# Values estimated by a neural network for possibly hypothetical materials

Ir5Pd6Mn4 (space group No. 156), (11-20) slab by ML-DFT-r2SCAN => adsorption energy E_ads of O at the r2SCAN level -0.35 eV